These calculated values have been blurred a little, so none is exact

crystal  symmetry  system  functional  remark  result
monoclinic hafnium zirconate (HfZrO4)  Pc  Ga_{Hf}-Mg_{Hf} complex, an ordered alloy  approximate HSE  the host may rearrange around Ga_Hf–Mg_Hf(+2); the host may rearrange around Ga_Hf–Mg_Hf(+1)  ε(+2/+1) − Ev 0.34 eV
monoclinic hafnium(IV) oxide  P21/c  Lu_{Hf}-Sn_{Hf} complex  approximate HSE  -  ε(0/-1) − Ev 0.68 eV